MgNiAs2P2O12 in C2/c by ML-r2SCANh -> static dielectric constant κ 8.0